Surrogate-model predictions

formula; theory; remark; result
body-centered cubic V (110) covered by orthorhombic Ta₅B₆ (010); ML-predicted r2SCAN+rVV10; -; work of separation (WoS) 6.48 J/m^2
cubic TmMg (100) covered by cubic YPt₃ (110); ML-predicted r2SCAN+rVV10; -; work of separation (WoS) 4.57 J/m^2
TiO₂ (100) (P4₂/mnm) covered by tetragonal Sn (100); ML-predicted r2SCAN+rVV10; this method failed a lab check: work of separation; work of separation (WoS) 0.49 J/m^2
t-HfO₂ (100) covered by cubic Nb₃Ge (100); ML-predicted r2SCAN+rVV10; this method failed a lab check: work of separation; work of separation (WoS) 2.61 J/m^2
Fm-3m Al(100) on Imm2 Cu2GeTe3(010); ML-predicted r2SCAN+rVV10; -; work of separation (WoS) 0.98 J/m^2
face-centered cubic Rh (100) covered by hexagonal PtSn (10-10); ML-predicted r2SCAN+rVV10; -; work of separation (WoS) 3.16 J/m^2
PdSi (111) with a Ce (001) overlayer; ML-predicted r2SCAN+rVV10; this method has passed no lab check, and failed one on pairs that react; interfacial cleavage energy 3.02 J/m^2
hexagonal MnAs (10-10) covered by hexagonal MoN (10-10); ML-predicted r2SCAN+rVV10; -; work of separation (WoS) 1.84 J/m^2
Pt(001) on In2O3(11−20) (corundum structure); ML-predicted r2SCAN+rVV10; this method failed a lab check: a work of adhesion's change between two substrates; interfacial cleavage energy 1.72 J/m^2
β-silicon nitride-structured Si₃N₄ (10−10) with a Rh (111) overlayer; ML-predicted r2SCAN+rVV10; this method failed its lab check; interfacial cleavage energy 2.75 J/m^2
CaTiO₃ (100) with a Ni (001) overlayer; ML-predicted r2SCAN+rVV10; this method failed a lab check: a work of adhesion's change between two substrates; interfacial cleavage energy 1.51 J/m^2
orthorhombic Na₂PtO₂ (001) covered by NaCl-type LiI (100); ML-predicted r2SCAN+rVV10; -; work of separation (WoS) 0.38 J/m^2